Surrogate-model predictions

Crystal; Symmetry; Case; Theory; Result
rutile TiO2; P42/mnm; one Sr atom in place of a host Ti atom and Na on the Ti sublattice on neighbouring sites; ML-predicted HSE06; binding energy (positive if they attract) (Na_Ti(-1) + Sr_Ti(0) + h⁺ → Na_Ti–Sr_Ti(0)) 1.07 eV
bulk 2H-WS2; -; interstitial Fe and a single Sr atom replacing W side by side; surrogate HSE06; fixed-charge binding energy (q = 0) 1.73 eV
tetragonal SrTiO3; -; Sn at a site normally held by Ti and C at a site normally held by Sr side by side; ML-estimated HSE06; complex binding energy for total charge 0 0.15 eV
monoclinic HfO2; -; Fe interstitial beside a Ta atom occupying a Hf site; estimated HSE06; binding energy (positive if they attract) (between neutral defects) 0.34 eV
sinoite (Si2N2O); -; single Be interstitial in the first coordination shell of the Li_i defect; surrogate HSE06; binding energy (positive if they attract) (Fermi level at the valence band's top) -1.16 eV
zinc-blende CdTe; F-43m; one C atom in place of a host Te atom paired with one F atom in an interstitial position at nearest-neighbour distance; estimated HSE06; stabilization energy of the pair in C_Te(0) + F_i(-1) → C_Te–F_i(-1) 0.82 eV
α-Al2O3; -; Mg_Al-Na_i pair; surrogate HSE06; association energy for Mg_Al(+1) + Na_i(+1) → Mg_Al–Na_i(+2) 0.01 eV
cubic Y2O3; -; complex of an As_Y substitution and interstitial F; surrogate HSE06; binding energy evaluated at mid-gap 0.73 eV
4H-SiC; -; first-neighbour pair formed by one Ag atom in place of a host Si atom and F occupying one Si site; ML-estimated HSE06; fixed-charge binding energy (q = +2) 1.94 eV
silicon; -; Sb on Si's site next to interstitial Li; surrogate HSE06; binding energy for all-neutral constituents -0.1 eV
bixbyite Sc2O3; -; Co_i-Cr_i pair; surrogate HSE06; binding energy evaluated at mid-gap 0 eV
bulk 2H-MoS2; -; La on Mo's site next to Mn on Mo's site; surrogate HSE06; binding energy for all-neutral constituents 0.84 eV
cubic diamond (C); -; Ga_C substitution paired with a Si atom occupying a C site; ML-predicted HSE06; pair binding energy for a Fermi level at mid-gap -2.75 eV
alpha-GaN; -; Y_Ga-O_i complex; ML-estimated HSE06; reaction energy gain for Y_Ga(0) + O_i(0) → Y_Ga–O_i(0) 0.54 eV
CuAu-I ordered InGaAs2; -; 1NN complex of K occupying one In site with the Ge-on-In substitution, an ordered alloy; estimated HSE06; E_B (neutral) 1.05 eV
zinc-blende ZnSe; F-43m; substitutional N on the Se site immediately neighbouring a single Sr atom replacing Zn; surrogate HSE06; binding energy (positive if they attract) (N_Se(-1) + Sr_Zn(0) → N_Se–Sr_Zn(-1)) 0.43 eV